According to ML-r²SCAN with HSE06's shift, a-B35.7Al7.9K2.8O27.4N26.3 (remark: a learned potential made the glass; this method failed a lab check) has an estimated Tauc gap of 4.9 eV.